# Approximate values from a learned model for possibly hypothetical materials

When ZrCr2 on CdZnTe2(001) is calculated with ML-r2SCAN with HSE06 band edges (remark: this method failed a lab check), the Schottky barrier Φ<sub>n</sub> is 0.69 eV.
When Mo<sub>3</sub>Os/ZnO(0001) is calculated with ML-r2SCAN with HSE06 band edges (remark: this method failed a lab check), the Schottky barrier Φ<sub>n</sub> is -0.35 eV.
When PtTe on 6H-SiC(0001) is calculated with ML-r2SCAN with HSE06 band edges (remark: this method failed a lab check), the Schottky barrier Φ<sub>n</sub> is 0.96 eV.
We ran ML-r2SCAN with HSE06 band edges on PdSn/H-terminated diamond(001) (remark: this method failed a lab check) and found that its Schottky barrier Φ<sub>n</sub> is 4.91 eV.
When CuGa<sub>2</sub>/O-terminated diamond(111) is calculated with ML-r2SCAN with HSE06 band edges (remark: this method failed a lab check), the Schottky barrier Φ<sub>n</sub> is 4.28 eV.
When NbH<sub>2</sub>/CdS(0001) is calculated with ML-r2SCAN with HSE06 band edges (remark: this method failed a lab check), the Schottky barrier Φ<sub>n</sub> is 0.05 eV.
When Ti<sub>3</sub>Pt<sub>5</sub>/GaSb(110) is calculated with ML-r2SCAN with HSE06 band edges (remark: this method failed a lab check), the Schottky barrier Φ<sub>n</sub> is 0.34 eV.
We ran ML-r2SCAN with HSE06 band edges on Mo<sub>2</sub>B/α-Ga<sub>2</sub>O<sub>3</sub>(0001) (remark: this method failed a lab check) and found that its Schottky barrier Φ<sub>n</sub> is 0.58 eV.
When Be on ZnO(0001) is calculated with ML-r2SCAN with HSE06 band edges (remark: this method failed a lab check), the Schottky barrier Φ<sub>n</sub> is -0.69 eV.
We ran ML-r2SCAN with HSE06 band edges on Cu<sub>2</sub>As/AlGaSb<sub>2</sub>(110) (remark: this method failed a lab check) and found that its Schottky barrier Φ<sub>n</sub> is 0.47 eV.
When ScGe/InGaAs<sub>2</sub>(110) is calculated with ML-r2SCAN with HSE06 band edges (remark: this method failed a lab check), the Schottky barrier Φ<sub>n</sub> is -0.22 eV.
We ran ML-r2SCAN with HSE06 band edges on V3Rh on 4H-SiC(0001) (remark: this method failed a lab check) and found that its Schottky barrier Φ<sub>n</sub> is 1.09 eV.
We ran ML-r2SCAN with HSE06 band edges on Mg<sub>5</sub>Ga<sub>2</sub>/InAlAs<sub>2</sub>(001) (remark: this method failed a lab check) and found that its Schottky barrier Φ<sub>n</sub> is 0.36 eV.
When Rh<sub>2</sub>Sn/Si(110), with N segregation is calculated with ML-r2SCAN with HSE06 band edges (remark: this method failed a lab check), the Schottky barrier Φ<sub>n</sub> is 0.68 eV.
When Ti<sub>2</sub>N/3C-SiC(001) is calculated with ML-r2SCAN with HSE06 band edges (remark: this method failed a lab check), the Schottky barrier Φ<sub>n</sub> is 0.37 eV.
When CaGe on ZnO(000-1) is calculated with ML-r2SCAN with HSE06 band edges (remark: this method failed a lab check), the Schottky barrier Φ<sub>n</sub> is -0.02 eV.
When TiOs/diamond(001) is calculated with ML-r2SCAN with HSE06 band edges (remark: this method failed a lab check), the Schottky barrier Φ<sub>n</sub> is 4.12 eV.
We ran ML-r2SCAN with HSE06 band edges on Zr<sub>5</sub>Pb<sub>3</sub>/Ge(001) (remark: this method failed a lab check) and found that its Schottky barrier Φ<sub>n</sub> is 0.47 eV.
When YC<sub>2</sub>/CdTe(001) is calculated with ML-r2SCAN with HSE06 band edges (remark: this method failed a lab check), the Schottky barrier Φ<sub>n</sub> is 0.01 eV.
When ScSn<sub>2</sub>/Si(001) is calculated with ML-r2SCAN with HSE06 band edges (remark: this method failed a lab check), the Schottky barrier Φ<sub>n</sub> is 0.08 eV.
When Ti<sub>5</sub>Sn<sub>3</sub>/InAlAs<sub>2</sub>(110) is calculated with ML-r2SCAN with HSE06 band edges (remark: this method failed a lab check), the Schottky barrier Φ<sub>n</sub> is 0.41 eV.
When YIn3 on β-Ga2O3(-201) is calculated with ML-r2SCAN with HSE06 band edges (remark: this method failed a lab check), the Schottky barrier Φ<sub>n</sub> is -0.17 eV.
When Pt3Zn on 3C-SiC(001) is calculated with ML-r2SCAN with HSE06 band edges (remark: this method failed a lab check), the Schottky barrier Φ<sub>n</sub> is 0.73 eV.
When Ti<sub>5</sub>Sn<sub>3</sub>/CdSe(0001) is calculated with ML-r2SCAN with HSE06 band edges (remark: this method failed a lab check), the Schottky barrier Φ<sub>n</sub> is -0.51 eV.